Surrogate-model predictions

the cubic PrMg (100)/hexagonal Sc5Si3 (0001) interface was studied in ML-predicted r²SCAN+rVV10, where its work of separation equals 2.06 J/m².

the rhombohedral Bi4Se3 (0001)/cubic potassium fluoride (100) interface was studied in ML-predicted r²SCAN+rVV10 (remark: this method failed a lab check: work of separation), where its work of separation equals 0.2 J/m².

the monoclinic cobalt monogermanide (100)/trigonal silica (10-10) interface was studied in ML-predicted r²SCAN+rVV10 (remark: this method failed a lab check: work of separation), where its work of separation equals 1.66 J/m².

P4/mmm MnPt(001) on I4/mmm In(001) was studied in ML-predicted r²SCAN+rVV10, where its work of separation equals 2.56 J/m².

Fm-3m YB12(111) on Pm-3m ThTe(111) was studied in ML-predicted r²SCAN+rVV10, where its work of separation equals 4.03 J/m².

the hexagonal gallium nitride (10-10)/rhombohedral gallium germanium telluride (0001) interface was studied in ML-predicted r²SCAN+rVV10, where its work of separation equals 0.38 J/m².

the orthorhombic BaPd (010)/tetragonal ruthenium dioxide (110) interface was studied in ML-predicted r²SCAN+rVV10, where its work of separation equals 2.26 J/m².

the hexagonal copper scandium oxide (11-20)/tetragonal zinc germanium arsenide (100) interface was studied in ML-predicted r²SCAN+rVV10, where its work of separation equals 0.82 J/m².

the cubic trivanadium silicide (100)/rhombohedral arsenic (0001) interface was studied in ML-predicted r²SCAN+rVV10, where its work of separation equals 2.51 J/m².

Within ML-predicted r²SCAN+rVV10, the hexagonal technetium (10-10)/cubic TiW (100) [bcc (100)] interface is found to have a work of separation of 4.86 J/m².

Within ML-predicted r²SCAN+rVV10, the X2 oxyorthosilicate-type yttrium orthosilicate (001)/palladium (001) interface (remark: this method failed a lab check: a work of adhesion's change between two substrates) is found to have a work of separation of 1.12 J/m².

Within ML-predicted r²SCAN+rVV10, Fm-3m PbF2(111) on Fm-3m PbSe(111) is found to have a work of separation of 0.37 J/m².

the hexagonal terbium (10-10)/orthorhombic dinickel germanide (101) interface was studied in ML-predicted r²SCAN+rVV10, where its work of separation equals 3.41 J/m².

P-4m2 InGaP2(112) [zincblende (110)] on I-42d CuInSe2(110) was studied in ML-predicted r²SCAN+rVV10, where its work of separation equals 1.39 J/m².

P6/mmm NbAu2(11-20) on Fd-3m Ge(110) was studied in ML-predicted r²SCAN+rVV10 (remark: this method failed a lab check: work of separation), where its work of separation equals 2.66 J/m².

the cubic potassium iodide (100)/hexagonal aluminum nitride (10-10) interface was studied in ML-predicted r²SCAN+rVV10, where its work of separation equals 0.77 J/m².

Within ML-predicted r²SCAN+rVV10, the cubic TbMg (100)/tetragonal Hf5Te4 (110) interface is found to have a work of separation of 1.88 J/m².

I4/mcm Co2B(101) on P4/mmm K2PdCl4(111) was studied in ML-predicted r²SCAN+rVV10 (remark: this method failed a lab check: work of separation), where its work of separation equals 1.22 J/m².

Within ML-predicted r²SCAN+rVV10, the tetragonal hafnium dihydride (101)/monoclinic calcium orthovanadate (100) interface (remark: this method failed a lab check: work of separation) is found to have a work of separation of 1.36 J/m².

Within ML-predicted r²SCAN+rVV10, the cubic TiRu (111)/hexagonal Nb3Te4 (10-10) interface is found to have a work of separation of 2.97 J/m².

Within ML-predicted r²SCAN+rVV10, the cubic trinickel silicide (111)/orthorhombic neodymium orthoborate (100) interface (remark: this method failed a lab check: work of separation) is found to have a work of separation of 1.38 J/m².

Within ML-predicted r²SCAN+rVV10, the cubic gallium phosphide (110)/orthorhombic SrN6 (001) interface is found to have a work of separation of 0.59 J/m².

Within ML-predicted r²SCAN+rVV10, P-3m1 HfS2(0001) on P63/mmc BaAgP(10-10) is found to have a work of separation of 0.45 J/m².

the cubic TiIr3 (100)/cubic sodium (100) interface was studied in ML-predicted r²SCAN+rVV10, where its work of separation equals 1.8 J/m².